Rough figures, taken from calculations and perturbed at random

alpha-quartz silicon(IV) oxide [P3₂21, #154], Zr_Si–P_Si pair
functional: approximate HSE06
pairing energy for neutral defects (positive means attraction): 0.6 eV

4H-carborundum, complex of vanadium substituting for Si and B substituting for C
functional: approximate HSE06
remark: at or just beyond a band edge in HSE06
ε(+1/0) − Ev: -0.07 eV

ordered crystalline indium gallium zinc oxide [P2/m, #10], interstitial Be diffusion, +2 charge state
functional: approximate HSE06
migration energy (Em) parallel to [0 1 0]: 0.66 eV

β-gallium sesquioxide, Liᵢ–Ca_Ga pair
functional: approximate HSE06
pairing energy for Ca_Ga⁻¹ + Liᵢ⁺¹ → (Ca_Ga–Liᵢ)⁰ (positive means attraction): 0.51 eV

sinoite (disilicon dinitride oxide), O_N–O_N pair
functional: approximate HSE06
remark: the host may rearrange around O_N–O_N(0)
pairing energy for neutral defects (positive means attraction): 2.32 eV

gallium(III) antimonide, interstitial Hf diffusion, +2 charge state, unpaired electrons: 2
functional: approximate r²SCAN
remark: If the spin changes on the way, to 0 unpaired electrons, the barrier in r2SCAN could be as low as 1.38 eV
3D migration barrier: 1.46 eV

monoclinic hafnium(IV) oxide [P2₁/c, #14], Sn_Hf–Nb_Hf pair
functional: approximate HSE06
ε(0/-2) − Ev: 4.51 eV

h-boron nitride [P6₃/mmc, #194], N_B–Mg_B pair
functional: approximate HSE06
pairing energy for Mg_B⁻¹ + N_B⁰ → (Mg_B–N_B)⁻¹ (positive means attraction): 0.24 eV

zinc telluride, interstitial B diffusion, -1 charge state
functional: approximate HSE06
3D migration barrier: 0.93 eV

gallium mononitride, Vac_Ga–C_Ga pair
functional: approximate HSE06
ε(0/-1) − Ev: 1.75 eV

α-Al2O3 [R-3c], La on Al's site next to interstitial H
functional: approximate HSE06
pairing energy for La_Al⁰ + Hᵢ⁻¹ → (La_Al–Hᵢ)⁻¹ (positive means attraction): 0.07 eV

indium monophosphide, Si_In–Be_In pair
functional: approximate HSE06
pairing energy for EF at the CBM (positive means attraction): 0.26 eV

beta-trisilicon tetranitride [P6₃/m, #176], Si_N–Hf_Si pair
functional: approximate HSE06
ε(+1/0) − Ev: 3.27 eV

aluminium nitride, Vac_N–Y_Al pair
functional: approximate HSE06
pairing energy for Y_Al⁰ + Vac_N⁺¹ → (Y_Al–Vac_N)⁺¹ (positive means attraction): 0.99 eV

cubic diamond (carbon), N_C–Mg_C pair
functional: approximate HSE06
pairing energy for Mg_C⁰ + N_C⁺¹ → (Mg_C–N_C)⁺¹ (positive means attraction): 3.34 eV

ordered Hf₀.₅Zr₀.₅O₂ [Pc, #7], N_O–N_O pair, ordered alloy
functional: approximate HSE06
pairing energy for N_O⁺¹ + N_O⁺² → (N_O–N_O)⁺³ (positive means attraction): 2.82 eV